Estimates for ideal, clean interfaces

Calculations on calcium orthovanadate (201) [C2/m]/Rb2P3(111) [Fmmm] with surrogate r2SCAN+rVV10 yield an interfacial work of separation of 0.58 J/m2.
Calculations on tantalum nitride (100) [Fm-3m]/titanium disilicide (010) [Cmcm] with surrogate r2SCAN+rVV10 yield an interfacial work of separation of 2.88 J/m2.
Calculations on Ti-terminated Ti2SC(0001) with a strontium(001) overlayer with surrogate r2SCAN+rVV10 (remark: this method has passed no lab check, and failed one on pairs that react) yield an interfacial work of separation of 1.57 J/m2.
With surrogate r2SCAN+rVV10, we obtain for Ga(010) on SiO2(101) (α-cristobalite structure) (remark: this method failed a lab check: a work of adhesion's change between two substrates) an interfacial work of separation of 0.24 J/m2.
Calculations on titanium aluminide (001) [P4/mmm]/molybdenum trioxide (100) [Pnma] with surrogate r2SCAN+rVV10 (remark: this method failed a lab check: work of separation) yield an interfacial work of separation of 4.67 J/m2.
With surrogate r2SCAN+rVV10, we obtain for Sc5Si3(0001) [P63/mcm]/silver(111) [Fm-3m] an interfacial work of separation of 2.25 J/m2.
With surrogate r2SCAN+rVV10, we obtain for I4/mmm TaNi2(110) on Fm-3m NaI(100) (remark: this method failed a lab check: work of separation) an interfacial work of separation of 0.57 J/m2.
With surrogate r2SCAN+rVV10, we obtain for TiIr3(111) [Pm-3m]/ScPt3(111) [Pm-3m] an interfacial work of separation of 5.27 J/m2.